Surrogate-model predictions

At the ML-estimated r2SCAN+rVV10 level, P63/mmc Tl(10-11) on P63/mmc Mg(0001) shows a work of separation of 1.05 J/m².
According to ML-estimated r2SCAN+rVV10, IrO2 (100) on ScB2 (10-11) has a work of separation of 4.56 J/m².
At the ML-estimated r2SCAN+rVV10 level, PtGe (001) on YMg (110) shows a work of separation of 2.8 J/m².
At the ML-estimated r2SCAN+rVV10 level, P63/mmc Tm(0001) on P63/mmc V2AlC(0001) shows a work of separation of 3.67 J/m².
According to ML-estimated r2SCAN+rVV10, AlB2-type YSi2 (10-11) on TmTl (110) has a work of separation of 1.81 J/m².
According to ML-estimated r2SCAN+rVV10, Ir(001) on LaScO3(010) (orthorhombic perovskite structure) (remark: this method failed a lab check: a work of adhesion's change between two substrates) has a work of separation of 1.61 J/m².
At the ML-estimated r2SCAN+rVV10 level, ScNi2 (100) on Ta3Al2C (110) shows a work of separation of 4.31 J/m².
At the ML-estimated r2SCAN+rVV10 level, P3121 GaPO4(0001) on P-3m1 Ag2BaS2(0001) shows a work of separation of 0.63 J/m².
According to ML-estimated r2SCAN+rVV10, MnIr (110) on RbCl (110) (remark: this method failed a lab check: work of separation) has a work of separation of 0.53 J/m².
According to ML-estimated r2SCAN+rVV10, ZrB2 (10-11) on Li2AgSb (100) (remark: this method failed a lab check: work of separation) has a work of separation of 2.17 J/m².
According to ML-estimated r2SCAN+rVV10, Fm-3m Co2MnGe(111) on F-43m GaAs(111)B (remark: this method failed a lab check: work of separation) has a work of separation of 2.9 J/m².
At the ML-estimated r2SCAN+rVV10 level, Pm-3m TmTl(111) on P6/mmm YCu5(0001) shows a work of separation of 2.76 J/m².